| crystal | theory | work of adhesion W_adh for rigid separation [J/m^2] |
|---|---|---|
| monolayer BiOI on Td-WTe2 | ML-r2SCAN+rVV10 | 0.21 |
| rhodium (110)/molybdenum ditelluride monolayer junction | ML-r2SCAN+rVV10 | 1.76 |
| Pt3Sn (111)/tin diselenide monolayer junction | ML-r2SCAN+rVV10 | 1.50 |
| iron (110)/tin selenide monolayer junction | ML-r2SCAN+rVV10 | 3.10 |